ML estimates for possibly hypothetical materials (not calculations):

We ran ML-r2SCAN+rVV10 on HfSnS4 (space group C2/m) and found that its elastic constant (C11) is 50 GPa.
When Hf₂Ni₂Zr₃ (space group C2/m, monoclinic) is calculated with ML-DFT-r2SCAN, the elastic constant (C11) is 172 GPa.